## Rb7Te4Se (space group P6_3mc)
ML-r2SCAN+rVV10 results
estimated band gap: 0.2 eV

## In0.625Al0.125Ga0.25As/GaAs1−xSbx (x = 0.9375) heterostructure (substrate: InP(001))
ML-HSE06+SOC results
remark: this method failed a lab check
hole barrier from the first layer into the second: -0.8 eV

## GaAs (space group P6_3mc), (10-10) face
ML-r2SCAN+rVV10 results
ionization potential: 5.1 eV

## KTaPb3O9 (space group P-6c2)
ML-r²SCAN results
hole mass: 5 m_e